Surrogate-model predictions

GaAs [F-43m], Ta migration by the interstitial mechanism, zinc-blende, charge +1 by ML-HSE06 => long-range migration barrier 1.64 eV